Estimates, from a fitted model

Columns: ML-estimated band gap [eV]; ML-estimated bulk modulus [GPa]; ML-estimated thermal conductivity [W/(cm K)]; ML-estimated point of fusion [K]
KTmSn2S6 = 1.9, 28.5, 0.0121, 1112
BaIn2SiS6 = 3.1, 38.5, 0.0077, 1328
NaIn(BrO3)4 = 4.8, 24.1, 0.0125, 611
CaBr0.3I1.7 (P-3m1) = 5.8, 13.9, 0.0124, 1005
Sr4Nb0.03V1.97Se6O21 (Fdd2) = 2.8, 49.5, 0.0136, 1112
NaNd2TaO6 = 4.5, 108, 0.0184, 2202
CdSbSe2Cl = 1.9, 33.6, 0.0066, 861
BaTl2PbBr6 = 3.0, 18.4, 0.00253, 726
KCa0.1Cd0.9CO3F = 5.3, 60, 0.0174, 1206
Cs0.08Rb0.92MgCl3 = 8.2, 24.6, 0.0111, 823
Cs2Mo0.9Re0.1Cl6 = 1.7, 12.5, 0.0082, 817
Tm2S1.2O1.8 = 4.3, 125, 0.071, 2344
KLiO = 4.0, 40.6, 0.0304, 1079
K2Pd0.9Pt0.1C2 = 2.4, 33.4, 0.0261, 1087
Sr2Ni0.43Zn0.57TeO6 = 3.9, 134, 0.0193, 1765
TlBi2Se4Cl = 0.9, 34.3, 0.00464, 896